Surrogate-model predictions

At the ML-estimated r2SCAN+rVV10 level, the RbHoS2(10-14)/CuFeO2(01-12) interface shows an ideal work of separation (W_sep) of 0.69 J m-2.
At the ML-estimated r2SCAN+rVV10 level, Fd-3m NdMg2(100) on F-43m TiNiSn(110) (remark: this method failed a lab check: work of separation) shows an ideal work of separation (W_sep) of 2.62 J m-2.
At the ML-estimated r2SCAN+rVV10 level, the Cu3Au(111)/Ta2C(0001) interface shows an ideal work of separation (W_sep) of 4.22 J m-2.
At the ML-estimated r2SCAN+rVV10 level, Pm-3m PrMg(110) on C2/c Cu6Sn5(110) shows an ideal work of separation (W_sep) of 2.22 J m-2.
At the ML-estimated r2SCAN+rVV10 level, the RhSi(110)/PbF2(110) interface (remark: this method failed a lab check: work of separation) shows an ideal work of separation (W_sep) of 0.58 J m-2.
At the ML-estimated r2SCAN+rVV10 level, the Rh(111)/TaB(111) interface shows an ideal work of separation (W_sep) of 5.39 J m-2.
At the ML-estimated r2SCAN+rVV10 level, the LaTe(100)/Li3Sb(100) interface (remark: this method failed a lab check: work of separation) shows an ideal work of separation (W_sep) of 0.98 J m-2.
At the ML-estimated r2SCAN+rVV10 level, the LaGa2(0001)/Sr2GeSe4(010) interface (remark: this method failed a lab check: work of separation) shows an ideal work of separation (W_sep) of 2.2 J m-2.
At the ML-estimated r2SCAN+rVV10 level, the Fe(100)/BAs(110) interface (remark: this method failed a lab check: work of separation) shows an ideal work of separation (W_sep) of 3.24 J m-2.
According to ML-estimated r2SCAN+rVV10, the NaO(10-10)/BaZrO3(110) interface has an ideal work of separation (W_sep) of 1.96 J m-2.
According to ML-estimated r2SCAN+rVV10, Immm Nb3B4(001) on Pnma Sr2Ge(001) (remark: this method failed a lab check: work of separation) has an ideal work of separation (W_sep) of 1.87 J m-2.
At the ML-estimated r2SCAN+rVV10 level, the NdHg(110)/Rb2PtC2(10-10) interface (remark: this method failed a lab check: work of separation) shows an ideal work of separation (W_sep) of 0.46 J m-2.
At the ML-estimated r2SCAN+rVV10 level, the ScB12(111)/GaS(0001) interface (remark: this method failed a lab check: work of separation) shows an ideal work of separation (W_sep) of 0.31 J m-2.
According to ML-estimated r2SCAN+rVV10, the LaCuO3(01-12)/Mg3Sb2(0001) interface (remark: this method failed a lab check: work of separation) has an ideal work of separation (W_sep) of 3.81 J m-2.
According to ML-estimated r2SCAN+rVV10, the cubic BN(110)/Cs2ZrCl6(100) interface has an ideal work of separation (W_sep) of 0.21 J m-2.
According to ML-estimated r2SCAN+rVV10, the ScPt(111)/NiGe(101) interface has an ideal work of separation (W_sep) of 2.86 J m-2.
At the ML-estimated r2SCAN+rVV10 level, I-42m Cu2HgSiTe4(001) on Fm-3m LiH(100) shows an ideal work of separation (W_sep) of 0.52 J m-2.
At the ML-estimated r2SCAN+rVV10 level, P63/mmc Ti2AlN(0001) on I-42d AgInTe2(110) (remark: this method failed a lab check: work of separation) shows an ideal work of separation (W_sep) of 2.51 J m-2.
According to ML-estimated r2SCAN+rVV10, the RuO2(110)/NbIr(100) interface has an ideal work of separation (W_sep) of 4.58 J m-2.
At the ML-estimated r2SCAN+rVV10 level, the ThRh3(100)/TmNiSb(100) interface (remark: this method failed a lab check: work of separation) shows an ideal work of separation (W_sep) of 3.55 J m-2.
At the ML-estimated r2SCAN+rVV10 level, the BaMoO4(001)/rhombohedral LaAlO3(01-12) interface shows an ideal work of separation (W_sep) of 1.01 J m-2.
At the ML-estimated r2SCAN+rVV10 level, the OsP2(101)/LaN(100) interface shows an ideal work of separation (W_sep) of 1.73 J m-2.
At the ML-estimated r2SCAN+rVV10 level, the TbZn(100)/InSe(0001) (P6_3/mmc) interface (remark: this method failed a lab check: work of separation) shows an ideal work of separation (W_sep) of 2.47 J m-2.
According to ML-estimated r2SCAN+rVV10, the TaP(101)/Ag3Sn(021) interface has an ideal work of separation (W_sep) of 2.01 J m-2.